These calculated values have been blurred a little, so none is exact.

Approximate HSE06 (Ansatz, unrelaxed) n-SBH change for Ga substituting for Si in atomic plane 2 of the interface between amorphous Ni$_{0.50}$(Si,Ge)0.50 and Si$_{0.5}$Ge$_{0.5}$ (site 2, coordinated by 2 Ge and 2 Si, sample 1): about 0.51 eV.
Going by approximate r2SCAN (VASP, unrelaxed), the n-SBH change for the P_Si defect coordinated to 1 Ti and 4 Si at site 2 in plane 2 of Si/a-Ti$_{0.50}$Si$_{0.50}$ junction sample 26 should be -0.01 eV.
Using approximate r2SCAN (VASP, relaxed), we find that the n-SBH change for S for Si in plane 2 (site 1, with 1 Ti and 4 Si as neighbours) at a contact of amorphous Ti0.50Si0.50 on Si, sample 11 is about -0.1 eV.
Based on approximate HSE06 + SOC, the n-SBH change for S for Si in the film (site 1, with 2 Ti and 4 Si as neighbours) at a contact of amorphous Ti0.50Si0.50 on Si, wide sample 4 is estimated at 0.08 eV.
The value we adopt for the approximate r2SCAN (Ansatz, unrelaxed) n-SBH change of C for Si in the film (site 1, with 6 Ti and 2 Si as neighbours) at a contact of amorphous Ti0.50Si0.50 on Si, sample 11 is 0.00 eV.
The approximate r2SCAN (VASP, relaxed) data give the n-SBH change for the Al_Ge defect coordinated to 2 Ni and 2 Ge at site 4 in plane 1 of Ge/a-Ni$_{0.50}$Ge$_{0.50}$ junction sample 3 as about 0.16 eV.
